A fitted model's guesses (not simulated directly):

When double perovskite Ba2MgTeO6(100) is calculated with ML-r2SCAN, the filled surface states above valence top is 0.304 eV. We ran ML-r2SCAN on the (100) surface of YSb3O9 (P21/m) and found that its filled surface states above valence top is 0.67 eV. We ran ML-r²SCAN+rVV10 on InBi3Te3S3(001) (No. 22) and found that its filled surface states above valence top is 0.172 eV. We ran ML-r2SCAN on In2S3(010) (No. 61) and found that its filled surface states above valence top is 0.316 eV. We ran ML-r2SCAN on AlAsS(100) (No. 29) and found that its filled surface states above valence top is 0.221 eV. When V6Sn2GeTe12(101) (No. 1) is calculated with ML-r²SCAN+U, the filled surface states above valence top is 0.137 eV. When SrMg2F6(10-11) (No. 162) is calculated with ML-r2SCAN, the filled surface states above valence top is 0.60 eV. When ZnCo3F8(0001) (No. 161) is calculated with ML-r2SCAN, the filled surface states above valence top is 0.341 eV. We ran ML-r2SCAN on ZnZrO3(11-20) (No. 161) and found that its filled surface states above valence top is 0.472 eV. When CuHfF6(100) (No. 225) is calculated with ML-r2SCAN, the filled surface states above valence top is 0.147 eV. When MgZn10Rh14O32(100) (No. 227) is calculated with ML-r2SCAN, the filled surface states above valence top is 0.236 eV. We ran ML-r²SCAN+rVV10 on La4Al2S9(201) (No. 62) and found that its filled surface states above valence top is 0.453 eV. We ran ML-r2SCAN on Pb6NiTeO10(011) (No. 20) and found that its filled surface states above valence top is 0.162 eV. We ran ML-r2SCAN on the (1-10) surface of LiU4H7O16 (P-1) and found that its filled surface states above valence top is 0.257 eV. When Ca10YCr2GaN12(100) (No. 2) is calculated with ML-r2SCAN, the filled surface states above valence top is 0.156 eV. We ran ML-r2SCAN on the (10-2) surface of Na3Li5Al3VO11 (P21) and found that its filled surface states above valence top is 0.65 eV.